{"compound": "Na3LiTh2Te6", "space_group": "P-1", "method": "ML-r²SCAN+rVV10 and PBEsol+U", "static ε_r": 16.9}
{"compound": "wurtz-stannite AgCd2GaS4", "method": "ML-r²SCAN", "static ε_r": 9.0}
{"compound": "B2As", "space_group": "C2/m", "method": "ML-r²SCAN and r²SCAN+rVV10", "static ε_r": 7.7}
{"compound": "double perovskite Ca3O6Te", "method": "ML-HSE", "static ε_r": 14.3}
{"compound": "Cl2O2Zn3", "space_group": "P2_1/c", "method": "ML-r²SCAN and HSE06", "static ε_r": 9.2}
{"compound": "Cu3Ga3P2S8", "space_group": "P1", "method": "ML-r²SCAN", "static ε_r": 10.2}
{"compound": "BaLa2O4", "space_group": "Cmc21", "method": "ML-r²SCAN", "static ε_r": 26.6}
{"compound": "Bi2HgTe4", "space_group": "R-3m", "method": "ML-HSEsol", "static ε_r": 65.4}
{"compound": "O7Ra2Sb2", "space_group": "R3", "method": "ML-r²SCAN", "static ε_r": 14.0}
{"compound": "AsAuO4", "space_group": "C2/c", "method": "ML-PBEsol+U", "static ε_r": 6.20}
{"compound": "AgGdO2", "space_group": "P6_3cm", "method": "ML-r²SCAN and r²SCAN+rVV10", "static ε_r": 10.9}
{"compound": "CdGe4Sn3Te8", "space_group": "R3m", "method": "ML-r²SCAN+rVV10", "static ε_r": 176}
{"compound": "CaO9Ti4V", "space_group": "Pca2_1", "method": "ML-r²SCAN+U, with HSE06's ε∞", "static ε_r": 22.7}
{"compound": "CaDy4O8Sr", "space_group": "Pmc2_1", "method": "ML-PBE0", "static ε_r": 21.2}
{"compound": "As2S5Tl4", "space_group": "Cm", "method": "ML-r²SCAN and r²SCAN+rVV10", "static ε_r": 22.9}
{"compound": "Bi2Pd3S6", "space_group": "P-3m1", "method": "ML-r²SCAN and r²SCAN+rVV10", "static ε_r": 27.6}